Surrogate-model predictions

| Compound | Theory | Remark | Result |
|---|---|---|---|
| monoclinic InTaO4(010)/rhombohedral Bi2Se3(0001) interface | estimated r2SCAN+rVV10 | - | work per unit area to separate the interface into two free surfaces 0.34 J/m² |
| Ca-terminated CaZrO3(010) (orthorhombic perovskite type)–Rh(001) interface | estimated r2SCAN+rVV10 | this method failed a lab check: a work of adhesion's change between two substrates | reversible work per unit area to separate the interface into two free surfaces 1.45 J/m² |
| P-6m2 WC(10-10) on Fm-3m PbTe(100) | estimated r2SCAN+rVV10 | this method failed a lab check: work of separation | work per unit area to separate the interface into two free surfaces 0.9 J/m² |
| cubic PtSn2(110)/trigonal Ti3O(0001) interface | estimated r2SCAN+rVV10 | - | work per unit area to separate the interface into two free surfaces 3.1 J/m² |
| tetragonal FePt(101)/hexagonal BaNiO3(11-20) interface | estimated r2SCAN+rVV10 | this method failed a lab check: work of separation | work per unit area to separate the interface into two free surfaces 1.53 J/m² |
| Cmcm YGe(010) on Pm-3m BaSnO3(100) | estimated r2SCAN+rVV10 | this method failed a lab check: work of separation | work per unit area to separate the interface into two free surfaces 3.07 J/m² |
| cubic ZrN(100)/rhombohedral Bi(0001) interface | estimated r2SCAN+rVV10 | - | work per unit area to separate the interface into two free surfaces 0.88 J/m² |
| hexagonal V2AlC(0001)/rhombohedral NaTmS2(0001) interface | estimated r2SCAN+rVV10 | this method failed a lab check: work of separation | work per unit area to separate the interface into two free surfaces 1.36 J/m² |
| P6/mmm AlB2(10-12) on Pm-3m BaZrO3(110) | estimated r2SCAN+rVV10 | this method failed a lab check: work of separation | work per unit area to separate the interface into two free surfaces 1.52 J/m² |
| P63/mmc AuSn(0001) on P4/mbm Hf3Si2(110) | estimated r2SCAN+rVV10 | - | work per unit area to separate the interface into two free surfaces 3.62 J/m² |
| cubic Cu(111)/hexagonal NbAu2(10-10) interface | estimated r2SCAN+rVV10 | - | work per unit area to separate the interface into two free surfaces 3.76 J/m² |
| P42/mnm IrO2(100) on P63/mmc Co(10-11) | estimated r2SCAN+rVV10 | - | work per unit area to separate the interface into two free surfaces 3.39 J/m² |
| cubic Pb(100)/cubic Co2MnSi(111) interface | estimated r2SCAN+rVV10 | - | work per unit area to separate the interface into two free surfaces 2.46 J/m² |
| monoclinic MoO2(100)/rhombohedral Bi3Se4(0001) interface | estimated r2SCAN+rVV10 | - | work per unit area to separate the interface into two free surfaces 0.71 J/m² |
| tetragonal PtS(110)/tetragonal Ca2ZnN2(110) interface | estimated r2SCAN+rVV10 | - | work per unit area to separate the interface into two free surfaces 1.16 J/m² |
| cubic TbMg(110)/cubic LaPt2(110) interface | estimated r2SCAN+rVV10 | - | work per unit area to separate the interface into two free surfaces 2.78 J/m² |